Calculated results with some random noise added

| Compound | System | Functional | Remark | Result |
|---|---|---|---|---|
| α-BeO | B at the Be position next to B at the Be position | approximate hybrid DFT (HSE06) | - | E_CBM - E(0/-1) 2.04 eV |
| cubic GaSb | Zn at the Ga position next to a Ga vacancy | approximate hybrid DFT (HSE06) | - | E_CBM - E(-3/-4) 0.16 eV |
| sapphire (Al₂O₃) | Si at the Al position next to Zr at the Al position | approximate hybrid DFT (HSE06) | - | E_CBM - E(+2/0) 2.48 eV |
| α-quartz SiO₂ | Hf at the Si position | approximate hybrid DFT (HSE06) | at or just beyond a band edge in HSE06 | E_CBM - E(0/-1) 0.6 eV |
| diamond cubic Si | substitutional Bi next to interstitial C | approximate hybrid DFT (HSE06) | the host may rearrange around Bi_Si–C_i(0) | E_CBM - E(+1/0) 0.43 eV |
| bixbyite In₂O₃ | F at the O position next to N at the O position | approximate hybrid DFT (HSE06) | - | E_CBM - E(+4/+3) 2.3 eV |